Machine-learning estimates, not calculations

monoclinic In6S7(001) with an anti-ThCr2Si2-type Gd2BiO2(101) overlayer; ML-estimated r2SCAN+rVV10 (remark: this method failed a lab check: work of separation); work of separation W_sep: 1.02 J/m^2
monoclinic Zn3Mo2O9(001) with a monoclinic YNbO4(010) overlayer; ML-estimated r2SCAN+rVV10; work of separation W_sep: 1.06 J/m^2